These calculated values have been blurred a little, so none is exact

We ran approximate HSE06 on As occupying one Si site paired with the Mg_Si substitutional defect at nearest-neighbour distance in α-quartz SiO2 (remark: the host may rearrange around Mg_Si(0)) and found that its binding energy (positive if they attract) (between neutral defects) is 4.09 eV.
When As substituting for N with the Ca-on-Ga substitution as its nearest neighbour in wurtzite GaN is calculated with approximate HSE06 (remark: As_N–Ca_Ga can rearrange into a lower defect), the neutral binding energy is 0.17 eV.
When an empty C lattice site paired with an interstitial H atom at nearest-neighbour distance in β-SiC is calculated with approximate HSE06 (remark: the atom fills the vacancy), the binding energy (positive if they attract) (v_C(+2) + H_i(+1) → v_C–H_i(+3)) is 0.63 eV.
When the Al_Zr-F_O pair in HfZrO4 in Pc (an ordered alloy) is calculated with approximate HSE06, the defect-pair binding energy for Al_Zr(-1) + F_O(0) → Al_Zr–F_O(-1) is 0.57 eV.
We ran approximate HSE06 on an interstitial F atom as a nearest neighbour of Bi occupying one Si site in diamond cubic Si in Fd-3m and found that its binding energy for Bi_Si(+1) + F_i(+1) → Bi_Si–F_i(+2) is -0.59 eV.
We ran approximate HSE06 on Ge on Ga's site next to interstitial H in beta-Ga2O3 in C2/m and found that its binding energy with pair and constituents neutral is 0.49 eV.
We ran approximate HSE06 on Ga on the Ti sublattice with an empty O lattice site as its nearest neighbour in rutile TiO2 in P42/mnm (remark: sensitive to the host's soft mode) and found that its neutral complex dissociation energy is 2.82 eV.
When a F_O substitution paired with substitutional Ti on the Hf sublattice in o-HfO2 in Pca21 is calculated with approximate HSE06, the complex binding energy with E_F at mid-gap is 0.4 eV.
We ran approximate HSE06 on substitutional Mg on the In site with a vacancy on the In sublattice as its nearest neighbour in cubic In2O3 (remark: the host may rearrange around v_In(+1)) and found that its energy gain upon Mg_In(-1) + v_In(+1) → Mg_In–v_In(0) is 0.52 eV.
We ran approximate HSE06 on the first-neighbour pair formed by Ge on the Y sublattice and a vacant Y site in bixbyite Y2O3 (remark: the host may rearrange around Ge_Y–v_Y(+1)) and found that its reaction energy gain for Ge_Y(+1) + v_Y(0) → Ge_Y–v_Y(+1) is 1.42 eV.
When N on O's site next to Ti on Zr's site in monoclinic ZrO2 in P21/c is calculated with approximate HSE06, the binding energy (positive if they attract) (N_O(+4) + Ti_Zr(0) → N_O–Ti_Zr(+4)) is 0.41 eV.
We ran approximate HSE06 on the nearest-neighbour configuration of an empty Al lattice site and the O-on-N substitution in wurtzite AlN (remark: v_Al can rearrange into a lower defect) and found that its binding energy with the Fermi level at the conduction band's bottom is 1.81 eV.
We ran approximate HSE06 on the nearest-neighbour configuration of Hf occupying one Si site and B on the Si sublattice in beta-Si3N4 and found that its binding energy, neutral complex from neutral partners is 0.68 eV.
When a complex of the N-on-O substitution and K substituting for Sn at nearest-neighbour separation in α-SnO is calculated with approximate HSE06, the binding energy (Fermi level at mid-gap) is -0.7 eV.
We ran approximate HSE06 on interstitial H next to interstitial H in zinc-blende SiGe (an ordered alloy) and found that its binding energy (positive if they attract) (between neutral defects) is 2.31 eV.
When Ga on Al's site next to Ti on Al's site in sapphire (Al2O3) is calculated with approximate HSE06 (remark: some electrons of Ga_Al(-2) may be the host's own), the fixed-charge binding energy for Ga_Al(-2) + Ti_Al(-1) → Ga_Al–Ti_Al(-3) is -0.49 eV.
We ran approximate HSE06 on Cl at a site normally held by Se with a vacancy left by a missing W atom as its nearest neighbour in 2H-WSe2 and found that its binding energy of the neutral pair is 1.89 eV.
We ran approximate HSE06 on the C_N-Mg_B complex in zinc-blende BN and found that its binding energy (positive if they attract) (between neutral defects) is 1.91 eV.
When the Si_La-V_O complex in hexagonal La2O3 is calculated with approximate HSE06, the charge-conserving binding energy for Si_La(+1) + v_O(+1) → Si_La–v_O(+2) is 0.14 eV.
When a nearest-neighbor pair of a F interstitial and Li in place of one Zn atom in crystalline InGaZnO4, with Ga and Zn ordered in rows is calculated with approximate HSE06 (remark: Li_Zn–F_i(+2) can rearrange into a lower defect; Li_Zn–F_i can rearrange into a lower defect; F_i(+1) can rearrange into a lower defect; F_i can rearrange into a lower defect), the complex binding energy, Li_Zn(+1) + F_i(+1) → Li_Zn–F_i(+2) is 0.35 eV.
When the P-on-S substitution with the Nb_Mo substitutional defect as its nearest neighbour in 2H-MoS2 in P63/mmc is calculated with approximate HSE06, the binding energy (positive if they attract) (Nb_Mo(-1) + P_S(-1) + h⁺ → Nb_Mo–P_S(-1)) is -0.1 eV.
We ran approximate HSE06 on Be substituting for Al as a nearest neighbour of a single Si atom replacing Al in zinc-blende AlAs and found that its binding energy with pair and constituents neutral is 2.69 eV.
We ran approximate HSE06 on Al on Ge's site next to Ga on Ge's site in germanium (remark: Al_Ge–Ga_Ge(0) may not be converged) and found that its binding energy (attraction positive) for Al_Ge(-1) + Ga_Ge(-1) + 2 h⁺ → Al_Ge–Ga_Ge(0) is -0.26 eV.